Surrogate-model predictions

1. ferroelectric orthorhombic HfO2, tungsten–oxygen complex (WHf–OHf): ML-predicted HSE06 hybrid DFT Eb (energy released on pairing) for Fermi level at the host's own trapped hole's level 0.03 eV